Rough figures, taken from calculations and perturbed at random

Within approximate HSE06 hybrid DFT, barium incorporated on the hafnium sublattice paired with barium incorporated on the hafnium sublattice in m-HfO2 is found to have an association energy for Ba_{Hf}^{-2} + Ba_{Hf}^{-2} -> (Ba_{Hf}–Ba_{Hf})^{-4} (energy released on pairing) of 0.51 eV. A calcium monovacancy paired with sodium incorporated on the calcium sublattice in Ca1 F2 (space group Fm-3m, No. 225) was studied in approximate HSE06 hybrid DFT (remark: the host may rearrange around Na_Ca–v_Ca(0); the host may rearrange around v_Ca(0)), where its association energy for Na_{Ca}^{0} + V_{Ca}^{0} -> (Na_{Ca}–V_{Ca})^{0} (energy released on pairing) equals 1.01 eV. Mg on Ga's site next to Sc on Ga's site in wurtzite GaN (space group P63mc) was studied in approximate HSE06 hybrid DFT, where its association energy for neutral pair from neutral constituents (energy released on pairing) equals -0.02 eV. Within approximate HSE06 hybrid DFT, zirconium incorporated on the aluminum sublattice paired with lanthanum incorporated on the aluminum sublattice in corundum (Al2O3) is found to have an association energy for La_{Al}^{0} + Zr_{Al}^{+1} -> (La_{Al}–Zr_{Al})^{+1} (energy released on pairing) of 0.35 eV. Within approximate HSE06 hybrid DFT, boron incorporated on the silicon sublattice paired with boron incorporated on the silicon sublattice in Hf1 O4 Si1 (space group I41/amd, No. 141) (remark: the host may rearrange around B_Si–B_Si(+1); a lower state of B_Si–B_Si(+1) may be missing) is found to have an association energy for B_{Si}^{0} + B_{Si}^{+1} -> (B_{Si}–B_{Si})^{+1} (energy released on pairing) of 1.46 eV. Zn on Cu's site next to Zn on Cu's site in Cu2O (space group Pn-3m) was studied in approximate HSE06 hybrid DFT, where its association energy for Zn_{Cu}^{0} + Zn_{Cu}^{0} -> (Zn_{Cu}–Zn_{Cu})^{0} (energy released on pairing) equals 0.66 eV. P on Si's site next to Sc on Si's site in 4H-SiC (space group P63mc) was studied in approximate HSE06 hybrid DFT, where its association energy for P_{Si}^{+1} + Sc_{Si}^{-1} -> (P_{Si}–Sc_{Si})^{0} (energy released on pairing) equals 0.98 eV. A silicon-on-nitrogen antisite paired with germanium incorporated on the silicon sublattice in β-Si3N4 (space group P63/m, No. 176) was studied in approximate HSE06 hybrid DFT (remark: Ge_Si–Si_N(0) can rearrange into a lower defect; Ge_Si–Si_N can rearrange into a lower defect), where its association energy for neutral pair from neutral constituents (energy released on pairing) equals 1.91 eV. F on S's site next to O on S's site in 2H-MoS2 (space group P63/mmc) was studied in approximate HSE06 hybrid DFT, where its association energy for F_{S}^{+1} + O_{S}^{0} -> (F_{S}–O_{S})^{+1} (energy released on pairing) equals 0.42 eV. P on Te's site next to a vacancy of Zn in ZnTe (space group F-43m) was studied in approximate HSE06 hybrid DFT (remark: P_Te–v_Zn can rearrange into a lower defect), where its association energy for P_{Te}^{-1} + V_{Zn}^{-2} -> (P_{Te}–V_{Zn})^{-3} (energy released on pairing) equals -1.62 eV. Within approximate HSE06 hybrid DFT, a sulfur monovacancy paired with aluminum incorporated on the zinc sublattice in zincblende ZnS (space group F-43m, No. 216) is found to have an association energy for Al_{Zn}^{+1} + V_{S}^{-2} -> (Al_{Zn}–V_{S})^{-1} (energy released on pairing) of 0.86 eV. Lithium incorporated on the gallium sublattice paired with chlorine incorporated on the oxygen sublattice in monoclinic Ga2O3 was studied in approximate HSE06 hybrid DFT, where its association energy for neutral pair from neutral constituents (energy released on pairing) equals 4.52 eV. Within approximate HSE06 hybrid DFT, an arsenic monovacancy paired with carbon incorporated on the arsenic sublattice in cubic AlAs is found to have an association energy for C_{As}^{-1} + V_{As}^{+1} -> (C_{As}–V_{As})^{0} (energy released on pairing) of 0.75 eV. Mg on In's site next to Sn on In's site in bixbyite In2O3 (space group Ia-3) was studied in approximate HSE06 hybrid DFT, where its association energy for Mg_{In}^{0} + Sn_{In}^{+1} -> (Mg_{In}–Sn_{In})^{+1} (energy released on pairing) equals 0.12 eV. Bismuth at a substitutional site paired with aluminum at a substitutional site in diamond-cubic Ge was studied in approximate HSE06 hybrid DFT, where its association energy for neutral pair from neutral constituents (energy released on pairing) equals 1.31 eV. Silicon incorporated on the zinc sublattice paired with chlorine incorporated on the oxygen sublattice in wurtzite ZnO (space group P63mc, No. 186) was studied in approximate HSE06 hybrid DFT, where its association energy for Cl_{O}^{+1} + Si_{Zn}^{+2} -> (Cl_{O}–Si_{Zn})^{+3} (energy released on pairing) equals -1.45 eV.